In2Pd3 (No. 164) / ML-DFT-r2SCAN / plasma frequency 6.38 eV
Ba3MgMnN4 (No. 52) / ML-DFT-r2SCAN / energy of formation -0.77 eV per atom
YHS (P63/mmc), (11-24) surface / ML-DFT-r2SCAN / surface energy 1.05 J/m²
Cl4OsY4 (No. 152) / ML-r²SCAN+rVV10 (remark: without LO-TO splitting) / top optical phonon 261 cm⁻¹
CoAl(110) on LiNbO3(11−20) (lithium niobate structure) / ML-r²SCAN+rVV10 (remark: this method failed a lab check) / work of separation 1.38 J/m²
a-HfSiO4 with a ZrY metal gate, with 2 interfacial O atoms per nm² / ML-DFT-r2SCAN (remark: a learned potential made the glass) / unrelaxed work of separation 2.91 J/m²
a-Ge15Sb8Te77 / ML-r²SCAN+D3 (remark: a learned potential made the glass) / predicted gap without tail states 0.91 eV
Ga6Y (201) (No. 125) / ML-DFT-r2SCAN / work function 4.18 eV
CuORb (No. 63), neutral O-site vacancy (V_O), O-rich conditions / ML-DFT-r2SCAN / defect formation energy 4.23 eV
InO6Sr2Ta (No. 87) / ML-DFT-r2SCAN / mean electron mass 0.85 electron masses
Zr3Y on amorphous Al2O3 / ML-DFT-r2SCAN (remark: a learned potential made the glass; this method failed a lab check) / effective work function 3.51 eV
a-SiO2/a-HfO2 interface with Al–Ti oxide interlayer (cation ratio 75:25) / ML-DFT-r2SCAN (remark: a learned potential made the glass; this method failed a lab check; the HfO2 is largely crystalline) / threshold shift 0.170 V
InAs/In0.6875Ga0.3125As0.5625P0.4375 heterojunction grown on In0.5Al0.5As(001) / ML-HSE06+SOC (remark: this method failed a lab check) / electron barrier from the first layer into the second 0.29 eV
tetragonal PbClF (001) with a cubic ZnSe (110) overlayer / ML-r²SCAN+rVV10 with HSE06 band edges / valence offset (film less substrate) 2.09 eV
wolframite-type O4WZn, O-site P (P_O), in the growth environment that most promotes this defect / ML-r²SCAN with HSE06 band edges (remark: further charges may be stable) / formation energy with Fermi level in mid gap 2.74 eV
MgCu2 on Si(001), with segregated Ga / ML-DFT-r2SCAN / interface energy 0.69 J/m²
Y3Pt on amorphous SiO2 / ML-DFT-r2SCAN (remark: a learned potential made the glass; this method failed a lab check) / effective work function 3.18 eV
half-Heusler YPtSb (100) with a cubic Si (110) overlayer / ML-r²SCAN+rVV10 with HSE06 band edges / valence offset (film less substrate) -0.70 eV
Cl2H15NO4Si12 (No. 2) / ML-DFT-HSE06 / predicted band gap 3.90 eV
Bi4Sb2Sn3 (No. 2) / ML-r²SCAN+rVV10 / plasma frequency 6.19 eV
N16S3Se21 (No. 2), neutral S-site vacancy (V_S), S-rich conditions / ML-r²SCAN+rVV10 / defect formation energy 0.39 eV
amorphous B38La34Cs28 oxide / ML-DFT-r2SCAN (remark: a learned potential made the glass) / static dielectric constant 13.4
BeO8Se2Zn (001) (No. 81) / ML-DFT-r2SCAN / ionization potential 8.39 eV
amorphous 66.7TiO2-18.7Ta2O5-14.7Al2O3 (mol%) / ML-DFT-r2SCAN (remark: a learned potential made the glass) / static dielectric constant 20.1